Estimates for ideal, clean interfaces

ML-estimated r2SCAN+rVV10 predicts that LiCl(001) (rock salt type) covered by Pt3Sn(111) (remark: this method failed a lab check: a work of adhesion's change between two substrates) has a work of separation of 0.41 J/m².
ML-estimated r2SCAN+rVV10 predicts that a Si(100) (Fd-3m)/LaSeF(10-10) (P63/mmc) junction has a work of separation of 0.79 J/m².
ML-estimated r2SCAN+rVV10 predicts that a Pd3Sn(100) (Pm-3m)/ZrN(100) (Fm-3m) junction has a work of separation of 2.86 J/m².
ML-estimated r2SCAN+rVV10 predicts that a BaBiO3(10-1) (C2/m)/InGaAs2(001) (P-4m2) [zincblende (100)] junction has a work of separation of 1.33 J/m².
ML-estimated r2SCAN+rVV10 predicts that P6/mmm YSi2(10-10) on Cmcm TaB(010) has a work of separation of 4.05 J/m².
ML-estimated r2SCAN+rVV10 gives a LaS(100) (Fm-3m)/LiPb(01-12) (R-3m) junction a work of separation of 0.83 J/m².
ML-estimated r2SCAN+rVV10 predicts that a NiSb(10-10) (P63/mmc)/Hf(0001) (P63/mmc) junction has a work of separation of 2.73 J/m².
ML-estimated r2SCAN+rVV10 gives a NbIr(101) (P4/mmm)/GeO2(01-11) (P3121) junction (remark: this method failed a lab check: work of separation) a work of separation of 2.87 J/m².